Estimated by a model fitted to DFT

Calculations on P-6m2 MoP(10-11) on Im-3m V(110) with ML-predicted r²SCAN+rVV10 yield a work of separation of 5.07 J/m².
With ML-predicted r²SCAN+rVV10, we obtain for the Ti<sub>2</sub>GaN(10-11) (P6<sub>3</sub>/mmc)/Ta(100) (Im-3m) interface a work of separation of 3.35 J/m².
With ML-predicted r²SCAN+rVV10, we obtain for the Hf<sub>3</sub>AlN(001) (Cmcm)/PtGeSe(010) (Pca2<sub>1</sub>) interface (remark: this method failed a lab check: work of separation) a work of separation of 2.36 J/m².
With ML-predicted r²SCAN+rVV10, we obtain for the Ni<sub>3</sub>N(0001) (P6<sub>3</sub>22)/Sr<sub>3</sub>GaN<sub>3</sub>(0001) (P6<sub>3</sub>/m) interface (remark: this method failed a lab check: work of separation) a work of separation of 2.14 J/m².
With ML-predicted r²SCAN+rVV10, we obtain for the Ti<sub>2</sub>InN(0001) (P6<sub>3</sub>/mmc)/MnPd(110) (P4/mmm) interface a work of separation of 4.1 J/m².
With ML-predicted r²SCAN+rVV10, we obtain for P63/mmc Ru(10-11) on P4/nmm LaOBr(001) (remark: this method failed a lab check: work of separation) a work of separation of 0.57 J/m².
Calculations on the CdAs<sub>2</sub>O<sub>6</sub>(10-10) (P-31m)/BaSe(100) (Fm-3m) interface with ML-predicted r²SCAN+rVV10 yield a work of separation of 0.85 J/m².
Calculations on the Mo<sub>3</sub>Si(111) (Pm-3n)/PrH<sub>2</sub>(111) (Fm-3m) interface with ML-predicted r²SCAN+rVV10 yield a work of separation of 2.96 J/m².
With ML-predicted r²SCAN+rVV10, we obtain for the CdAs<sub>2</sub>O<sub>6</sub>(10-10) (P-31m)/NaF(100) (Fm-3m) interface a work of separation of 0.3 J/m².
With ML-predicted r²SCAN+rVV10, we obtain for the VIr<sub>3</sub>(111) (Pm-3m)/WB<sub>2</sub>(0001) (P6<sub>3</sub>/mmc) interface a work of separation of 5.97 J/m².
With ML-predicted r²SCAN+rVV10, we obtain for the Sn(110) (I4<sub>1</sub>/amd)/SrZn<sub>2</sub>P<sub>2</sub>(0001) (P-3m1) interface (remark: this method failed a lab check: work of separation) a work of separation of 0.7 J/m².
Calculations on the PtAl(100) (P2<sub>1</sub>3)/Ti<sub>2</sub>O(10-10) (P-3m1) interface with ML-predicted r²SCAN+rVV10 yield a work of separation of 3.91 J/m².